Surrogate-model predictions

crystal & theory & remark & work of separation W$_{sep}$ [J m-2] \\
\hline
TaB (001)/PtSi (100) stack & ML-r²SCAN+rVV10 & - & 3.94 \\
LiPb (10$\bar{1}$1)/KBrO$_{3}$ (11$\bar{2}$0) stack & ML-r²SCAN+rVV10 & this method failed a lab check: work of separation & 1.01 \\
tetragonal YSi$_{2}$ (103)/LaCuO$_{2}$ (01$\bar{1}$2) stack & ML-r²SCAN+rVV10 & this method failed a lab check: work of separation & 1.09 \\
I41/amd HfSiO4(100) on P63/mmc InGaO3(0001) & ML-r²SCAN+rVV10 & - & 1.24 \\
Ra (110)/rhombohedral LaAlO$_{3}$ (11$\bar{2}$0) stack & ML-r²SCAN+rVV10 & this method failed a lab check: work of separation & 0.89 \\
Ca (111)/CsN$_{3}$ (100) stack & ML-r²SCAN+rVV10 & this method failed a lab check: work of separation & 0.63 \\
V (100)/TiPtGe (110) stack & ML-r²SCAN+rVV10 & this method failed a lab check: work of separation & 3.55 \\
Ga (010)/VSi-terminated V$_{3}$Si (001) (A15 structure) stack & ML-r²SCAN+rVV10 & this method has passed no lab check, and failed one on pairs that react & 2.98 \\
Nb$_{21}$S$_{8}$ (100)/Nb$_{3}$B$_{2}$ (110) stack & ML-r²SCAN+rVV10 & - & 4.17 \\
V$_{3}$B$_{2}$ (100)/Bi$_{2}$Al$_{4}$O$_{9}$ (010) stack & ML-r²SCAN+rVV10 & this method failed a lab check: work of separation & 2.36 \\
Mo$_{2}$GaC (0001)/V$_{2}$GaC (0001) stack & ML-r²SCAN+rVV10 & - & 6.47 \\
InP (110)/Ag$_{2}$O$_{3}$ (010) stack & ML-r²SCAN+rVV10 & - & 4.03 \\
Al(111) on VN(001) (rock salt structure) & ML-r²SCAN+rVV10 & this method has passed no lab check, and failed one on pairs that react & 1.44 \\
PtAl (111)/PtTe$_{2}$ (0001) stack & ML-r²SCAN+rVV10 & - & 1.73 \\
TaB$_{2}$ (10$\bar{1}$1)/PtGe$_{2}$ (010) stack & ML-r²SCAN+rVV10 & - & 1.97 \\
TbTe (100)/NdGa$_{2}$ (10$\bar{1}$2) stack & ML-r²SCAN+rVV10 & - & 1.55 \\